None of the values below was calculated or measured; each is a machine-learned estimate of what the named method would yield. Some random noise has been added.

Checked the estimated HSE06 hybrid DFT binding energy (positive if they attract) (between neutral defects) for the zinc-scandium pair (Zn_Si–Sc_i) in zinc blende Si0.5Ge0.5 (F-43m, No. 216, alloy in an ordered configuration) and got 2.2 eV.
The short answer is that the estimated r2SCAN meta-GGA minimum segregation energy (interface minus semiconductor interior, at the most favourable site) for VGe2 on Si(111) with one tantalum atom in an interstitial position at the interface (remark: an idealized interface) is about -2.7 eV.
Property: binding energy Eb for neutral pair from neutral constituents (energy released on pairing); system: a vacancy of P next to interstitial Co in zinc-blende GaP (F-43m); estimated HSE06 hybrid DFT value: 2.28 eV.
The interfacial work of separation for Co(0001) bonded to MgGa2O4(001) (spinel type) with 1.0e15 nitrogen atoms per square centimetre in between (remark: this method failed a lab check: a work of adhesion's change between two substrates), according to estimated r2SCAN+rVV10, is 0.37 J/m².
Q: What is the estimated r2SCAN+rVV10 work of separation for the Ga(010)/ThO2(110) (fluorite type) junction incorporating manganese at 5.4 atoms per nm² (remark: this method failed a lab check: a work of adhesion's change between two substrates)? A: about 1.0 J/m².
In estimated HSE06 hybrid DFT, the total complex binding energy (summed formation energies of the neutral constituents minus that of the neutral cluster) associated with the vacancy-dopant cluster S3GaV in Ge is 7.2 eV.
Q: What is the estimated HSE06 hybrid DFT binding energy for neutral pair from neutral constituents (positive = bound) for interstitial Na next to interstitial Zr in diamond-cubic Ge (Fd-3m)? A: about 0.8 eV.
The estimated HSE06 hybrid DFT functional places the pair binding energy for neutral pair from neutral constituents (> 0 is attractive) for F on Si's site next to Ga on Si's site in zinc-blende SiGe (F-43m, an ordered alloy) at 1.1 eV.
For the beryllium-silicon pair (Be(Al)–Si(O)) in corundum (alumina), we find the estimated HSE06 hybrid DFT association energy (> 0 is attractive) for neutral pair from neutral constituents to be 2.72 eV.
The estimated HSE06 hybrid DFT value of the E_b (positive = bound) for neutral defects for Br on Si's site next to C on Si's site in diamond cubic Si (Fd-3m) is 1.36 eV.
The estimated r2SCAN meta-GGA prediction for the separation energy per unit area (after relaxation, impurity kept on the side that minimizes the energy) of an overlayer of Tl(0001) on SiO2(001) (α-cristobalite structure) with 1.2e15 atoms/cm² of hydrogen at the buried interface (remark: not checked against measurements) is 0.3 J/m².
Within estimated HSE06 hybrid DFT, the pair binding energy for neutral pair from neutral constituents (energy released on pairing) for a Li–Nb defect pair (Li_i–Nb_i) in zinc-blende Si0.5Ge0.5 (ordered alloy phase) comes to about 0.82 eV.
This section concerns a vacant site bordered by one In and one Ge in substitutional positions in diamond cubic Si (remark: all defects neutral), whose total vacancy-dopant binding energy in estimated HSE06 hybrid DFT is about 2.93 eV.
Question: For a W<sub>i</sub>-N<sub>Ge</sub> pair in zinc-blende SiGe (F-43m, ordered arrangement of the alloy atoms), what is the binding energy (positive if they attract) (between neutral defects) in estimated HSE06 hybrid DFT? Answer: about 2.30 eV.
According to estimated HSE06 hybrid DFT, the binding energy (positive if they attract) (between neutral defects) for a vacancy of Zr next to Ge on Zr's site in HfZrO4 (Pc, an ordered alloy) equals about 0.0 eV.
The estimated HSE06 hybrid DFT prediction for the E_bind (> 0 is attractive) for neutral pair from neutral constituents of a vacancy of Ga next to interstitial Li in zinc-blende GaP (F-43m) is 3.3 eV.
With estimated HSE06 hybrid DFT, the association energy (neutral pair from neutral constituents, positive = bound) for Ag on Si's site next to P on Si's site in zinc-blende SiGe (F-43m, an ordered alloy) is 1.1 eV.
